1. Sn2MgO2BrCl (Cm, #8): ML-r2SCAN + spin-orbit coupling SOC-induced valence-band spin splitting 2.82 meV
2. YCr2Ga4 (I4/mmm, #139): ML-r2SCAN meta-GGA C44 61.5 GPa
3. TiSi2(010) [Fddd]/Hf2N2S(01-11) stack: ML-r2SCAN+rVV10 with HSE06 band edges (remark: this method failed a lab check) hole injection barrier 1.47 eV
4. EuCr6O11 (Cm, #8): ML-r2SCAN+U electrical resistivity times electron mean free path (ρ·λ) for transport along the best axis 87 ×10⁻¹⁶ Ω m²
5. Ta12NiSi3 (Pmmm, #47): ML-r2SCAN meta-GGA (remark: probably metallic, and in good metals electrons carry most of the heat) minimal lattice thermal conductivity (k_min) 0.86 W m⁻¹ K⁻¹
6. La4Fe3Sn6Ir2Pd3 (P3m1, #156): ML-r2SCAN meta-GGA ħω_p,min 1.16 eV
7. Mn3Zn8 (Immm): ML-r2SCAN meta-GGA R at λ = 450 nm 53.8 %
8. NiSi(001)/BaMg2Bi2(0001) stack, coincidence cell 2: ML-r2SCAN+rVV10 shortest distance across the interface 2.57 angstrom
9. LaGaO3(120) (orthorhombic perovskite structure) with a TiAl(101) overlayer: ML-r2SCAN+rVV10 interface spacing 1.14 angstrom
10. BaNi (P6_3/mmc, #194): ML-r2SCAN+rVV10 ε″ (interband, 5 eV) 2.75
11. LaScTe2O8 (P-1, #2): ML-r2SCAN meta-GGA optical refractive index 2.06
12. GeNb3Se6 (P6_3/mcm, #193), neutral Nb-site vacancy, at the Nb-rich extreme: ML-r2SCAN meta-GGA E_f (unrelaxed) 4.56 eV
13. Ni3Ag5 (P4/mmm): ML-r2SCAN meta-GGA paramagnetic Curie temperature θp 262 K
14. GdYSc2O6 (Pmc2_1, #26): ML-HSE06 hybrid DFT spontaneous magnetization 0.015 T
15. MgNi2Sb (Fm-3m): ML-r2SCAN meta-GGA F_vib(100 K) 23.4 meV per atom
16. FeAl31O32 (I4mm, #107): ML-r2SCAN meta-GGA energy by which FM order is favored over the best competing order -1 meV per magnetic atom